GaAs(110) grown on TaC(100) was studied in ML-r²SCAN+rVV10 (remark: this method failed a lab check), where its interfacial work of separation equals 0.93 J m-2. Rh(111) grown on SrCl2(111) was studied in ML-r²SCAN+rVV10 (remark: this method failed a lab check), where its interfacial work of separation equals 0.66 J m-2. Within ML-r²SCAN+rVV10, TaC(100) grown on GdGaO3(001) (remark: this method failed a lab check) is found to have an interfacial work of separation of 1.96 J m-2. Within ML-r²SCAN, orthorhombic Er2CrFe2Ge5 in #72 is found to have a shear modulus G of 63 GPa. Within ML-HSE06, N(Se) in orthorhombic Th2Se5 in #60 (remark: further charges may be stable) is found to have an acceptor level (0/1-) above Ev of 0.00 eV. Within ML-r²SCAN with HSE06 band edges, Al(P) in trigonal Ca6AlSi3P9 in #164 (remark: further charges may be stable) is found to have a donor level (1+/0) above Ev of 0.60 eV. Within ML-r²SCAN, Al and Sr on each other's sites in Sr3ZnAl3Ge2 in P-62m (charge: 0) is found to have a formation energy of a close antisite pair of 1.90 eV. Within ML-r²SCAN+rVV10, HfSi2(111) (C49 structure) covered by Cr(110) (remark: this method failed a lab check) is found to have an interfacial work of separation of 3.61 J m-2. orthorhombic La5Zn2Si2(100) surface in #64 was studied in ML-r²SCAN, where its γ_surf equals 0.81 J m-2. Within ML-r²SCAN, the a-Al2O3–crystalline NiW interface, interfacial oxygen 4.5 nm⁻² (remark: a learned potential made the glass; this method failed a lab check) is found to have an effective workfunction Φ_eff of 4.70 eV. SnO(001) grown on InGaO3(11-20), fit 2 was studied in ML-r²SCAN+rVV10 (remark: this method failed a lab check), where its interfacial work of separation equals 0.70 J m-2. MgGeP2(100) grown on CaMoO4(001) was studied in ML-r²SCAN+rVV10 (remark: this method failed a lab check), where its interfacial work of separation equals 0.75 J m-2.